## B2GeO5 in Pnma
ML-DFT-r2SCAN results
static dielectric constant κ: 5.80

## Be3Zn2As10 in P4bm
ML-r²SCAN and r²SCAN+rVV10 results
static dielectric constant κ: 12.2

## K5Tm4Ti4O16F in I-4
ML-DFT-r2SCAN results
static dielectric constant κ: 19.4

## HgCd3Te8 in R-3
ML-r²SCAN and r²SCAN+rVV10 results
static dielectric constant κ: 24.6

## MnSc2Se2S2 in Cm
ML-HSEsol results
static dielectric constant κ: 19.7

## Ba3ScYS6 in P1
ML-r²SCAN and r²SCAN+rVV10 results
static dielectric constant κ: 14.8

## Pb5Zr4SiO15 in Cm
ML-DFT-r2SCAN results
static dielectric constant κ: 55.2

## Y4Sc2Ti3O15 in Pnma
ML-r²SCANh results
static dielectric constant κ: 30.4

## orthorhombic perovskite gadolinium orthogallate
ML-DFT-PBEsol results
static dielectric constant κ: 21.5

## Rb2HfSnAs2S7 in P-1
ML-DFT-r2SCAN results
static dielectric constant κ: 15.2

## Sc2GaO4 in C2/m
ML-DFT-r2SCAN results
static dielectric constant κ: 18.8

## erbium chloride in C2/m
ML-r²SCAN and r²SCAN+rVV10 results
static dielectric constant κ: 5.35

## ordered Sr3As1.5P0.5 in P21/c
ML-PBEsol+U results
static dielectric constant κ: 15.5

## CaW2O5 in Cmcm
ML-r²SCAN+U, with HSE06's ε∞ results
static dielectric constant κ: 13.7

## Mg2Ga2O5 in Pmma
ML-DFT-r2SCAN results
static dielectric constant κ: 10.3

## PbLa2MnS5 in P31m
ML-r²SCAN and HSE06 results
static dielectric constant κ: 26.8